Every entry in this file is a machine-learned estimate of what the listed functional would return, not a calculated or measured result. Some random noise has been added.

Evaluating the binding energy for neutral pair from neutral constituents (positive = bound) for the Ru–Ru complex ($\mathrm{Ru_{Si}}$–$\mathrm{Ru_{Si}}$) in zinc-blende SiGe (F$\bar{4}$3m, No. 216, long-range-ordered alloy) with surrogate HSE06 gives 0.3 eV.
The entry for interstitial Mn at an interface site in the WB/Si(110) stack (remark: an idealized interface) records the surrogate r2SCAN interface segregation energy (referenced to the dopant inside the semiconductor, negative if the best interface site attracts it) as -2.0 eV.
For the interstitial trapping energy for a single B interstitial trapped by a cluster of two Ga substituted next to a vacancy in diamond cubic silicon (remark: all defects neutral), the surrogate HSE06 value is 5.8 eV.
For the CuAu(101)/Ni2Si(210) boundary decorated with C at a coverage of 3/4 ML (remark: not checked against measurements), the relaxed work of adhesion at the surrogate r2SCAN level of theory is 1.0 J/m2.
The short answer is that the surrogate r2SCAN best-site segregation energy for an extra Mo atom between lattice sites placed at the a-ErLaO3-on-Si(001) interface (remark: an idealized interface; a learned potential made the glass) is -3.9 eV.
According to surrogate r2SCAN+rVV10, the relaxed work of separation for the Ni(001)/Y2SiO5(-111) stack with 6.6e14 S atoms per square centimetre between the layers (remark: this method failed a lab check: a work of adhesion's change between two substrates) equals about 0.60 J/m2.
The entry for O on F's site next to Zr on Ca's site in CaF2 (Fm-3m) records the surrogate HSE06 pair binding energy for neutral pair from neutral constituents (> 0 is attractive) as 6.7 eV.
Method: surrogate r2SCAN+rVV10; property: relaxed work of separation; structure: AlF3(01-12) coated with Pt(111), with 0.90 ML of B at the boundary (remark: this method failed a lab check: a work of adhesion's change between two substrates); value: about 0.34 J/m2.
If surrogate r2SCAN is used for Pt at an interstitial site at the Si(001) face beneath a layer of Pt (fcc) (remark: an idealized interface), the resulting interface segregation energy (referenced to the dopant inside the semiconductor, negative if the best interface site attracts it) is -1.8 eV.
For the nickel–vacancy pair in diamond cubic Si, the binding energy (positive if they attract) (between neutral defects) at the surrogate HSE06 level of theory is 2.1 eV.
For the interface segregation energy (referenced to the dopant inside the semiconductor, negative if the best interface site attracts it) of one Hf atom in an interstitial position placed at the a-Zr0.7La0.3O1.85-on-Si(001) interface (remark: an idealized interface; a learned potential made the glass), surrogate r2SCAN yields about -3.1 eV.
When Pt(001) on MgO(110) with a sheet density of 9.4e14 B atoms per cm² where the two meet (remark: not checked against measurements) is treated with surrogate r2SCAN, the work of separation (relaxed separated slabs minus the joined interface, per unit area, with the impurity on its preferred side) is about 2.19 J/m2.
The surrogate r2SCAN result for the dopant segregation energy (positive if the dopant prefers the semiconductor interior to every interface site) of one B atom in place of a host Ge atom at the interface between Ga and Ge(001) (remark: an idealized interface) is -0.5 eV.
System: a silver–cobalt defect pair (Ag_{Si}–Co_{Si}) in zinc blende Si₀.₅Ge₀.₅ (an ordered alloy); functional: surrogate HSE06; Eb (neutral defects, positive if bound): 0.01 eV.
For Cu(111)/NiGe(111) with 11.0 atoms of Si per square nanometre between film and substrate (remark: this method has passed no lab check, and failed one on pairs that react), the work of separation (relaxed, with the impurity staying on whichever surface gives the lower energy) expected from surrogate r2SCAN+rVV10 is 2.1 J/m2.
The surrogate r2SCAN minimum segregation energy (interface minus semiconductor interior, at the most favourable site) for the Er5Si3 (Mn5Si3 type)/SiGe(001) interface with Hf at an interstitial site (remark: an idealized interface) is -3.2 eV.
Note on interstitial Cl at the junction of W and Si(110) (remark: an idealized interface): segregation energy (energy change on moving the dopant from inside the semiconductor to its most stable interface site) with surrogate r2SCAN is -2.4 eV.
For Cu(111) deposited over an amount of F equivalent to 3/4 ML on NaTaO3(010) (remark: this method failed a lab check: a work of adhesion's change between two substrates), the surrogate r2SCAN+rVV10 film-substrate work of separation (including relaxation, with the impurity remaining on the surface where it is more stable) is about 1.2 J/m2.
